# Estimates from a network trained on simulations for known or invented materials

crystal & symmetry & system & method & remark & result \\
\hline
triclinic BiCu$_{24}$Ga$_2$As$_7$S$_{34}$ & P1 & at T = 300 K & ML-r2SCAN+rVV10 & - & isotopically pure lattice thermal conductivity 1.65 W/(m K) \\
monoclinic Tl$_2$SeI$_6$ & P2$_1$/c & - & ML-r2SCAN+rVV10 & - & predicted band gap 1.45 eV \\
LaY11AlNi2Pt6 & P3m1 & - & ML-r²SCAN & - & predicted band gap 0.00 eV \\
tetragonal Ti$_6$WN$_7$ (titanium tungsten nitride) & P4mm & - & ML-r²SCAN & - & predicted band gap 0.00 eV \\
Pt2Fe5Au & Cmmm & - & ML-r²SCAN & - & bulk modulus 188 GPa \\
Y6Ag2Zn & Immm & - & ML-r²SCAN & - & formation energy -0.20 eV per atom \\
NdS(100)/Ba$_2$OTe(001) contact & - & - & ML-r2SCAN+rVV10 with HSE06 band edges & this method failed a lab check; 4f levels left out & electron barrier 0.00 eV \\
tetragonal Al$_3$LiAs$_2$Te$_2$ (001) & P$\bar{4}$m2 & from the bulk band edges & ML-r2SCAN+rVV10 & - & ionization energy 3.68 eV \\
Bi3Co2Al & P-1 & - & ML-r²SCAN & - & shear modulus 20.8 GPa \\
orthorhombic KHSe & Pbca & - & ML-r²SCAN & - & electron effective mass 0.38 electron masses \\
amorphous SiAsSb (atomic ratio Si:As:Sb = 54:40:6) & - & - & an ML model of a learned potential & - & density 3.94 g/cm³ \\
monoclinic SrBa$_2$GaN$_3$ (strontium barium gallium nitride) & P2$_1$/c & - & ML-r²SCAN & - & static dielectric constant 27.3 \\
triclinic Na$_3$K$_6$I$_2$Br$_6$Cl & P$\bar{1}$ & - & ML-r2SCAN+rVV10 & - & formation energy -1.87 eV per atom \\
Y/O-terminated diamond(111) & - & - & ML-r2SCAN with HSE06 band edges & this method failed a lab check & electron barrier 4.29 eV \\
CaRu/amorphous Al$_2$O$_3$ interface, with 7 interfacial O atoms per nm² & - & - & ML-r²SCAN & a learned potential made the glass & unrelaxed work of separation 2.37 J/m² \\
crystalline Mo3HfN4 on amorphous ZrO2 & - & - & ML-r²SCAN & a learned potential made the glass & unrelaxed work of separation 2.50 J/m² \\